# Properties predicted by machine learning for known or invented materials

At the ML-r2SCAN+rVV10 level, a film of tetragonal CuAl₂(101) on trigonal GeO₂(101̄0) shows an interfacial dipole of -1.1 eV.
At the ML-r2SCAN+rVV10 level, R-3c LaAlO3(01-12) on R-3c LaAlO3(10-14) shows an interfacial dipole of -1.3 eV.
According to ML-r2SCAN+rVV10, a film of orthorhombic NaMgF₃(001) on cubic IrP₃(110), lattice match 2 has an interfacial dipole of -0.7 eV.
According to ML-r2SCAN+rVV10, Pm-3m ScAl3(100) on C2/m As2Te3(001) has an interfacial dipole of -0.4 eV.
According to ML-r2SCAN+rVV10, a film of orthorhombic CoAsS(010) on tetragonal BaTiO₃(110), lattice match 3 has an interfacial dipole of 0.9 eV.
At the ML-r2SCAN+rVV10 level, Pmn21 Cu2ZnSiS4(010) on Fm-3m SrO(100) shows an interfacial dipole of 0.9 eV.
At the ML-r2SCAN+rVV10 level, P-3m1 AgScSe2(0001) on P-43m Cu3NbSe4(110) shows an interfacial dipole of -0.3 eV.
At the ML-r2SCAN+rVV10 level, a film of cubic Ag₃PO₄(100) on rhombohedral SrCN₂(011̄2) shows an interfacial dipole of 1.3 eV.
At the ML-r2SCAN+rVV10 level, a film of HfO₂(100) [Pca2₁] on hexagonal WS₂(0001) shows an interfacial dipole of 0.3 eV.
At the ML-r2SCAN+rVV10 level, Pnma CaH2(001) on Fm-3m Xe(100), fit 3 shows an interfacial dipole of 0.4 eV.
According to ML-r2SCAN+rVV10, a film of monoclinic LiTa₃O₈(110) on cubic SrSe(100) has an interfacial dipole of 1.4 eV.
At the ML-r2SCAN+rVV10 level, a film of cubic SrF₂(111) on monoclinic Te₂O₅(100), lattice match 3 shows an interfacial dipole of -0.9 eV.
According to ML-r2SCAN+rVV10, a film of cubic SrTl(100) on orthorhombic BaCl₂(100) has an interfacial dipole of 0.0 eV.
At the ML-r2SCAN+rVV10 level, I-42d CuAlS2(110) on P-3m1 CaMg2N2(0001) shows an interfacial dipole of 2.0 eV.
According to ML-r2SCAN+rVV10, a film of tetragonal InGaP₂(001) [zincblende (100)] on tetragonal AlGaAs₂(001) [zincblende (100)], lattice match 3 has an interfacial dipole of 0.0 eV.
At the ML-r2SCAN+rVV10 level, F-43m CdTe(110) on R-3m LaSb5O12(10-14) shows an interfacial dipole of -0.2 eV.
According to ML-r2SCAN+rVV10, a film of rhombohedral BaTiO₃(112̄0) on orthorhombic CsO(011) has an interfacial dipole of 1.8 eV.
At the ML-r2SCAN+rVV10 level, a film of orthorhombic Nb₃B₄(001) on tetragonal Ba₂SnO₄(001) shows an interfacial dipole of 3.4 eV.
At the ML-r2SCAN+rVV10 level, a film of monoclinic SrNb₂O₆(101) on tetragonal CuGaS₂(101) shows an interfacial dipole of -1.1 eV.
According to ML-r2SCAN+rVV10, P-3m1 BaMg2As2(10-11) on F-43m TiCoSb(100) has an interfacial dipole of -1.0 eV.
According to ML-r2SCAN+rVV10, P-6m2 MoP(10-11) on P63/m Si3N4(10-10) has an interfacial dipole of -1.1 eV.
At the ML-r2SCAN+rVV10 level, a film of cubic SrTiO₃(110) on orthorhombic Ca₂Si(100) shows an interfacial dipole of 1.4 eV.
At the ML-r2SCAN+rVV10 level, Fm-3m HgF2(111) on R-3m CdCl2(0001), fit 2 shows an interfacial dipole of 0.4 eV.
According to ML-r2SCAN+rVV10, a film of cubic SnTe(111) on cubic SrO(100) has an interfacial dipole of 1.8 eV.
According to ML-r2SCAN+rVV10, a film of cubic Ta(110) on cubic CaO(100) has an interfacial dipole of 3.9 eV.
According to ML-r2SCAN+rVV10, I4/mmm In(001) on I-42d CuGaSe2(101) has an interfacial dipole of -0.6 eV.
At the ML-r2SCAN+rVV10 level, a film of cubic TiN(100) on cubic Sc₂O₃(110) shows an interfacial dipole of 0.7 eV.
According to ML-r2SCAN+rVV10, a film of cubic Cu₃NbS₄(100) on monoclinic SrSiO₃(101̄) has an interfacial dipole of 0.1 eV.
According to ML-r2SCAN+rVV10, P-62m Pt2Ge(10-10) on P42/mnm GeO2(100) has an interfacial dipole of -0.9 eV.
At the ML-r2SCAN+rVV10 level, a film of orthorhombic La₃TaO₇(001) on tetragonal CaTiO₃(100) shows an interfacial dipole of -0.7 eV.
According to ML-r2SCAN+rVV10, a film of orthorhombic ScAlN₂(010) [wurtzite (10-10)] on monoclinic Li₃TaO₄(001) has an interfacial dipole of -1.0 eV.
At the ML-r2SCAN+rVV10 level, I4/mmm BaO2(001) on P42/mmc PtS(112) shows an interfacial dipole of -1.4 eV.